# Values estimated by a neural network for real and hypothetical materials

With ML-r²SCAN, we obtain for Ca$_{2}$BeSbN in P4/mmm, tetragonal a D(E$_{F}$) of 0.0343 per eV per atom. With ML-r²SCAN, we obtain for Y2LiZn16 in R3m a bulk resistivity × electron mean free path of 20.2 ×10⁻¹⁶ Ω m².